{"formula": "LiDyO2", "sg": "Pnma", "xc": "ML-HSE06 hybrid DFT", "birefringence": 0.068}